Rough figures, taken from calculations and perturbed at random

Compound	Space group	Case	Theory	Remark	Pair binding energy (Ca_Hf(0) + H_i(+1) → Ca_Hf–H_i(+1)) [eV]
monoclinic HfO2	P21/c	complex of a calcium atom occupying a hafnium site and a hydrogen atom at an interstitial site	approximate HSE06	the host may rearrange around Ca_Hf–H_i(+1); the host may rearrange around Ca_Hf(0)	0.08